Within ML-HSE06 + spin-orbit coupling, In0.75Al0.1875Ga0.0625As0.9375Sb0.0625/In0.3125Al0.4375Ga0.25Sb on a (001) GaSb substrate (remark: this method failed a lab check) is found to have a ΔE_c (In0.3125Al0.4375Ga0.25Sb relative to In0.75Al0.1875Ga0.0625As0.9375Sb0.0625) of 1.05 eV.